fcc Rh(100) deposited on cubic AlP(100) was studied in ML-r2SCAN+rVV10 with HSE06 band edges (remark: this method failed a lab check), where its electron Schottky barrier equals 1.17 eV. Within ML-DFT-r2SCAN, Ge0.78Ta0.09La0.07Al0.06OxNy glass (N/(N+O) = 0.31) (remark: a learned potential made the glass) is found to have an E_form of -1.81 eV atom⁻¹. La2IrZn2 in C2/m was studied in ML-DFT-r2SCAN, where its shear modulus equals 16.9 GPa. Within an ML model of a learned potential, Ge15Sb7Se17Te61 glass is found to have a density (d) of 5.28 g/cm3. MgO-Y2O3-La2O3-TiO2 glass (16.2 mol% Y2O3, 8.8 mol% La2O3 and 5 mol% TiO2, balance MgO) was studied in ML-r2SCAN+rVV10 (remark: a learned potential made the glass), where its tensile modulus equals 109 GPa. Within ML-r2SCAN with HSE06 band edges, substitutional Co on the Ge site in SrGeO3 in #15 (at the allowed chemical potentials that minimize its formation energy) (remark: further charges may be stable) is found to have a defect formation energy at mid-gap of 0.97 eV. B2O3-Y2O3-HfO2 glass (19.1 mol% Y2O3 and 18.2 mol% HfO2, balance B2O3) was studied in ML-r2SCAN+rVV10 (remark: a learned potential made the glass), where its mass per unit volume equals 3.81 g/cm3. the intermetallic CaYSc2Ti2(112) surface in #12 was studied in ML-DFT-r2SCAN, where its vacuum work function equals 3.34 eV. Within ML-r2SCAN with hybrid band edges, the a-Lu0.7Si0.3O1.65/4H-SiC heterojunction (remark: a learned potential made the glass; this method failed a lab check) is found to have a conduction band discontinuity ΔEc (positive if higher in Lu0.7Si0.3O1.65) of 1.02 eV. LaPd5 on an AlGaN2(0001) substrate was studied in ML-DFT-r2SCAN, where its energy per unit interface area equals 0.96 J m-2. Within ML-r2SCAN+U, Fe(NO3)F in Pna21 is found to have a predicted electronic band gap of 2.31 eV. Within ML-r2SCAN+rVV10, Y2SiO5(001) (X2 oxyorthosilicate structure) covered by NiAl(110) (remark: this method failed a lab check) is found to have an ideal work of separation of 1.10 J m-2. single-layer SnSe2 contacted by Cd(10-10) was studied in ML-r2SCAN+rVV10, where its work per unit area to rigidly separate the interface equals 0.66 J m-2. Within ML-r2SCAN+rVV10, the aluminum selenide Al3Se4 in #215 is found to have a free-carrier plasma frequency of 3.28 eV. A Ti self-interstitial in nickel titanium oxide Ni15Ti4O24 in #8 was studied in ML-r2SCAN with HSE06 band edges (remark: further charges may be stable), where its (+1/0) CTL above the VBM equals 2.66 eV. Within ML-r2SCAN+U, the yttrium iron molybdenum oxide Y2FeMoO6 in #14 is found to have a me* of 4.4 mₑ. La0.57P0.36Al0.07OxNy glass (N/(N+O) = 0.41) was studied in ML-r2SCAN with HSE06's shift (remark: a learned potential made the glass; this method failed a lab check), where its predicted Tauc bandgap Eg equals 3.89 eV. the zinc vanadium oxide Zn3V2O8 in #64 was studied in ML-DFT-r2SCAN, where its directionally averaged lattice thermal conductivity κl at room temperature for a monoisotopic composition (Peierls–Boltzmann equation, r2SCAN) equals 3.3 W/mK. Se on O's site in HfOSe in P213 was studied in ML-r2SCAN with HSE06 band edges (remark: further charges may be stable), where its (+1/0) CTL above the VBM equals 0.52 eV. Within ML-DFT-r2SCAN, β-PbTeO3 is found to have a r2SCAN high-frequency relative permittivity of 4.92. Within an ML model of a dielectric-dependent hybrid + SOC, the interface of Ba0.5Pb0.5ZrO3 with LaInO3, (001) orientation, at the in-plane lattice constant of NdScO3 (remark: this method failed a lab check) is found to have a conduction band discontinuity ΔEc (positive if higher in LaInO3) of 0.46 eV. Within ML-r2SCAN+rVV10 with HSE06 band edges, single-layer BiOI contacted by PdBi2 (remark: this method failed a lab check) is found to have an electron Schottky barrier of -0.48 eV. Within ML-r2SCAN+rVV10, TiO2(110) (P4_2/mnm) with a trigonal CaMg2N2(0001) overlayer (remark: this method failed a lab check) is found to have an ideal work of separation of 1.17 J m-2. The (101) facet of iron nickel boride FeNiB2 in #11 was studied in ML-DFT-r2SCAN, where its E_surf equals 2.28 J m-2.